ML-r²SCAN predicts that MgRh in P4/ncc has a resistivity ρ at 300 K of 5.1 μΩ·cm. ML-r²SCAN predicts that Ge₅Si in I4₁/amd (remark: without LO-TO splitting) has a highest-frequency Γ mode without LO–TO splitting of 406 cm^-1.